Neural-network predictions:

formula	symmetry	system	method	remark	result
a-NiHfLa (atomic ratio Ni:Hf:La = 68:20:12)	-	-	ML-DFT (r2SCAN)	a learned potential made the glass	average bond distance 2.746 angstrom
Hf₆TiGeTe₄	P4/mbm	-	ML-r2SCAN+rVV10	-	reflectance at the dip 37.5 %
MoO₃	P-1	(001) slab	ML-DFT (r2SCAN)	-	energy of occupied surface states above the valence band maximum 0.189 eV
Ta₄₈Si₁₅In	P1	-	ML-DFT (r2SCAN)	-	atomization energy per atom 7.51 eV/atom
Na2SrFeV2O8	C2/m	-	ML-r2SCAN+U	-	estimated V(dE_g/dV) 2.95 eV
Al₂CdAsP₃	R3	-	ML-r2SCAN+rVV10	-	in-plane (ab) electron effective mass 0.46 m0
Ba₄Au₂In	Cmmm	-	ML-DFT (r2SCAN)	-	ρλ 25.9 ×10⁻¹⁶ Ω m²
PdCu2	Cmc21	-	ML-r2SCAN+rVV10	-	ħω_p (max) 6.32 eV